ML-r2SCAN+rVV10 predicts that monolayer ZrS3 on Sc(0001) has an unrelaxed work of separation W_sep of 6.32 J m-2. ML-r2SCAN+rVV10 gives monolayer PbI2 on Au(110) an unrelaxed work of separation W_sep of 0.48 J m-2. ML-r2SCAN+rVV10 gives the Re(10-10)/1L BiOCl junction an unrelaxed work of separation W_sep of 0.64 J m-2. ML-r2SCAN+rVV10 gives the NbSe2/1L TiS3 junction an unrelaxed work of separation W_sep of 0.29 J m-2. ML-r2SCAN+rVV10 gives the PdBi2/1L BiOBr junction an unrelaxed work of separation W_sep of 0.28 J m-2. ML-r2SCAN+rVV10 gives the Td-WTe2/1L WSi2N4 junction an unrelaxed work of separation W_sep of 0.27 J m-2. ML-r2SCAN+rVV10 gives the PdTe2/1L MoSSe (S side down) junction an unrelaxed work of separation W_sep of 0.29 J m-2. ML-r2SCAN+rVV10 predicts that monolayer MoSSe (Se side down) on Rh(111) has an unrelaxed work of separation W_sep of 1.40 J m-2. ML-r2SCAN+rVV10 gives monolayer GaTe on ZrC(100) an unrelaxed work of separation W_sep of 0.44 J m-2. ML-r2SCAN+rVV10 predicts that the Pd(100)/1L Bi2Se3 junction has an unrelaxed work of separation W_sep of 2.35 J m-2. ML-r2SCAN+rVV10 gives the Ru(0001)/1L Sb2Te3 junction an unrelaxed work of separation W_sep of 1.99 J m-2. ML-r2SCAN+rVV10 gives the Ru(10-11)/1L SnS junction an unrelaxed work of separation W_sep of 3.18 J m-2. ML-r2SCAN+rVV10 predicts that the TiSe2/1L SnSe2 junction has an unrelaxed work of separation W_sep of 0.24 J m-2. ML-r2SCAN+rVV10 gives the Zn(10-10)/1L PdS2 junction an unrelaxed work of separation W_sep of 0.44 J m-2. ML-r2SCAN+rVV10 predicts that the NbC(100)/1L α-In2Se3 (octahedral In down) junction has an unrelaxed work of separation W_sep of 0.87 J m-2. ML-r2SCAN+rVV10 gives the AuAl2(111)/1L PtS2 junction an unrelaxed work of separation W_sep of 1.14 J m-2.